TiSiNi2 [Pmmn] / ML-DFT-r2SCAN / ωp,max 3.3 eV
FeCr9B6 [I4/m, tetragonal] / ML-DFT-r2SCAN / ωp,max 2.2 eV
Cu5PtO6 [Fmm2] / ML-DFT-r2SCAN / ωp,max 1.2 eV
TiNi4Pt5 [P4/mmm] / ML-DFT-r2SCAN / ωp,max 5.2 eV
Ba2SiPt2Sc3 [Cm, monoclinic] / ML-DFT-r2SCAN / ωp,max 2.5 eV
Pt3Rh4Hf [Immm, orthorhombic] / ML-DFT-r2SCAN / ωp,max 4.9 eV
Ag6Pd2Y [Cm, monoclinic] / ML-DFT-r2SCAN / ωp,max 5.1 eV
Ti3Zn3Ge2Si [P-62m] / ML-DFT-r2SCAN / ωp,max 1.8 eV